Estimated by a model fitted to DFT

When Fd3̄m Bi₂Ru₂O₇(111) deposited on P6₃/mmc Zn(0001) is calculated with estimated r2SCAN+rVV10, the work of interfacial separation is 1.46 J m-2. We ran estimated r2SCAN+rVV10 on P6₃/mmc Mo₂GaC(0001) deposited on Fd3̄m MgCu₂(100) and found that its work of interfacial separation is 3.51 J m-2. When I4/m Nb21S8(100) on Im-3m Li(100) is calculated with estimated r2SCAN+rVV10, the work of interfacial separation is 1.81 J m-2. When F-43m InP(110) on R-3m RbLuSe2(10-14) is calculated with estimated r2SCAN+rVV10, the work of interfacial separation is 0.61 J m-2. We ran estimated r2SCAN+rVV10 on P4/mmm MnAl(001) deposited on Fd3̄m YPt₂(111) and found that its work of interfacial separation is 3.57 J m-2. We ran estimated r2SCAN+rVV10 on C2/m Sc₂Si₂O₇(110) deposited on Fm3̄m AgBr(111) and found that its work of interfacial separation is 0.4 J m-2. When Cmcm ScGe(111) deposited on Fm3̄m LaP(100) is calculated with estimated r2SCAN+rVV10 (remark: this method failed a lab check: work of separation), the work of interfacial separation is 1.25 J m-2. When Fm3̄m GeTe(100) deposited on Pnma YF₃(010) is calculated with estimated r2SCAN+rVV10, the work of interfacial separation is 0.3 J m-2. We ran estimated r2SCAN+rVV10 on Im-3m Li(110) on Imm2 SrSi6N8(110) (remark: this method failed a lab check: work of separation) and found that its work of interfacial separation is 2.8 J m-2. When F4̄3m YNiBi(110) deposited on P2₁/m ZrS₃(001) is calculated with estimated r2SCAN+rVV10, the work of interfacial separation is 1.1 J m-2. When Fm3̄m Rb₂Te(111) deposited on Pnnm CaCl₂(010) is calculated with estimated r2SCAN+rVV10, the work of interfacial separation is 0.15 J m-2. When Fd3̄m YRh₂(111) deposited on R3̄m B₆As(0001) is calculated with estimated r2SCAN+rVV10 (remark: this method failed a lab check: work of separation), the work of interfacial separation is 3.62 J m-2. When Cmce CoGe₂(110) deposited on Pnma SrZrO₃(010) is calculated with estimated r2SCAN+rVV10 (remark: this method failed a lab check: work of separation), the work of interfacial separation is 1.47 J m-2. We ran estimated r2SCAN+rVV10 on P6̄m2 TaN(101̄1) deposited on I4/mmm In(001) and found that its work of interfacial separation is 2.77 J m-2. When Pm3̄m LaPd₃(100) deposited on P2₁/c Ag₂SiS₃(001) is calculated with estimated r2SCAN+rVV10 (remark: this method failed a lab check: work of separation), the work of interfacial separation is 1.52 J m-2. When Fm3̄m YB₁₂(100) deposited on R3̄ La₄Ti₃O₁₂(101̄4) is calculated with estimated r2SCAN+rVV10 (remark: this method failed a lab check: work of separation), the work of interfacial separation is 1.52 J m-2.